Learned estimates of DFT results (not calculations):

When Zr2Cr3Mn in C2/m is calculated with ML-DFT (r2SCAN), the imaginary dielectric function ε$_{2}$ (interband only) at 1.25 eV is 35.1.
When InPt$_{2}$Y$_{6}$ in Immm, orthorhombic is calculated with ML-DFT (r2SCAN), the imaginary dielectric function ε$_{2}$ (interband only) at 1.25 eV is 29.8.
When Cu$_{4}$La$_{13}$Ge$_{10}$ in Fm-3m, cubic is calculated with ML-DFT (r2SCAN), the imaginary dielectric function ε$_{2}$ (interband only) at 1.25 eV is 21.6.
We ran ML-DFT (r2SCAN) on GaAu$_{5}$Ag$_{2}$ in I4/mmm, tetragonal and found that its imaginary dielectric function ε$_{2}$ (interband only) at 1.25 eV is 19.3.
We ran ML-DFT (r2SCAN) on Ba2Ag3InAl4 in P-4m2 and found that its imaginary dielectric function ε$_{2}$ (interband only) at 1.25 eV is 22.4.
We ran ML-DFT (r2SCAN) on PdCa$_{4}$Ba in Immm, orthorhombic and found that its imaginary dielectric function ε$_{2}$ (interband only) at 1.25 eV is 18.1.
We ran ML-DFT (r2SCAN) on In$_{4}$Pt$_{3}$Pd in R3, rhombohedral and found that its imaginary dielectric function ε$_{2}$ (interband only) at 1.25 eV is 31.5.
When Au$_{2}$Ag$_{3}$Ga$_{4}$Al$_{6}$Ba$_{5}$ in Cmcm, orthorhombic is calculated with ML-DFT (r2SCAN), the imaginary dielectric function ε$_{2}$ (interband only) at 1.25 eV is 25.5.
When Ru$_{2}$Sn$_{5}$Co$_{6}$Fe$_{15}$ in P-1, triclinic is calculated with ML-DFT (r2SCAN), the imaginary dielectric function ε$_{2}$ (interband only) at 1.25 eV is 27.2.
When TaMn$_{2}$Sb$_{3}$W$_{3}$ in Fmmm, orthorhombic is calculated with ML-DFT (r2SCAN), the imaginary dielectric function ε$_{2}$ (interband only) at 1.25 eV is 29.8.
When FePd$_{3}$Ca$_{2}$As$_{4}$ in P-4m2, tetragonal is calculated with ML-DFT (r2SCAN), the imaginary dielectric function ε$_{2}$ (interband only) at 1.25 eV is 24.2.
We ran ML-DFT (r2SCAN) on Pb$_{2}$Pd$_{5}$ in Ibam, orthorhombic and found that its imaginary dielectric function ε$_{2}$ (interband only) at 1.25 eV is 32.6.
When Ti$_{5}$Cu$_{6}$Sc$_{3}$ in Immm, orthorhombic is calculated with ML-DFT (r2SCAN), the imaginary dielectric function ε$_{2}$ (interband only) at 1.25 eV is 31.8.
When TaPdPbSe3 in P-3m1 is calculated with ML-r²SCAN+rVV10, the imaginary dielectric function ε$_{2}$ (interband only) at 1.25 eV is 11.9.
When TaRhIrZn in I-4m2 is calculated with ML-DFT (r2SCAN), the imaginary dielectric function ε$_{2}$ (interband only) at 1.25 eV is 14.8.
When ordered Y$_{5}$SnTe$_{1.6}$Se$_{2.4}$ in P-42m, tetragonal is calculated with ML-DFT (r2SCAN), the imaginary dielectric function ε$_{2}$ (interband only) at 1.25 eV is 10.0.
When La2GaRh6Ge4 in R-3m is calculated with ML-DFT (r2SCAN), the imaginary dielectric function ε$_{2}$ (interband only) at 1.25 eV is 25.2.
We ran ML-DFT (r2SCAN) on Ga$_{2}$Ni$_{5}$Ag in Pbam, orthorhombic and found that its imaginary dielectric function ε$_{2}$ (interband only) at 1.25 eV is 51.1.
When CuNiSrCa in Amm2, orthorhombic is calculated with ML-DFT (r2SCAN), the imaginary dielectric function ε$_{2}$ (interband only) at 1.25 eV is 19.8.
We ran ML-DFT (r2SCAN) on YErSi$_{4}$Au$_{6}$ in C2/m, monoclinic and found that its imaginary dielectric function ε$_{2}$ (interband only) at 1.25 eV is 24.7.
We ran ML-DFT (r2SCAN) on Mo$_{2}$SrSi$_{2}$C in P4/mmm, tetragonal and found that its imaginary dielectric function ε$_{2}$ (interband only) at 1.25 eV is 23.6.
We ran ML-DFT (r2SCAN) on CoIr in P6$_{3}$/mmc, hexagonal and found that its imaginary dielectric function ε$_{2}$ (interband only) at 1.25 eV is 51.4.
We ran ML-DFT (r2SCAN) on Ga$_{9}$Pd$_{2}$Y$_{3}$ in Immm, orthorhombic and found that its imaginary dielectric function ε$_{2}$ (interband only) at 1.25 eV is 34.9.
We ran ML-DFT (r2SCAN) on W$_{3}$P in Pm-3n, cubic and found that its imaginary dielectric function ε$_{2}$ (interband only) at 1.25 eV is 32.4.
When Mo3Zn in Pm-3n is calculated with ML-DFT (r2SCAN), the imaginary dielectric function ε$_{2}$ (interband only) at 1.25 eV is 50.1.
When MgSi$_{6}$ in P4/nbm, tetragonal is calculated with ML-DFT (r2SCAN), the imaginary dielectric function ε$_{2}$ (interband only) at 1.25 eV is 5.57.
We ran ML-DFT (r2SCAN) on Mg$_{2}$YSe$_{3}$ in C2/m, monoclinic and found that its imaginary dielectric function ε$_{2}$ (interband only) at 1.25 eV is 2.23.
We ran ML-DFT (r2SCAN) on CrV$_{3}$Nb$_{2}$ in R-3m, rhombohedral and found that its imaginary dielectric function ε$_{2}$ (interband only) at 1.25 eV is 43.8.
When V2Ni9Ga in F-43m is calculated with ML-DFT (r2SCAN), the imaginary dielectric function ε$_{2}$ (interband only) at 1.25 eV is 62.
We ran ML-DFT (r2SCAN) on ZnAuAg$_{2}$Ca$_{4}$ in R-3m, rhombohedral and found that its imaginary dielectric function ε$_{2}$ (interband only) at 1.25 eV is 4.08.
We ran ML-DFT (r2SCAN) on La2Ru4In3Sb in P-4m2 and found that its imaginary dielectric function ε$_{2}$ (interband only) at 1.25 eV is 31.9.
We ran ML-DFT (r2SCAN) on Mn$_{2}$Ni$_{5}$La in Immm, orthorhombic and found that its imaginary dielectric function ε$_{2}$ (interband only) at 1.25 eV is 37.2.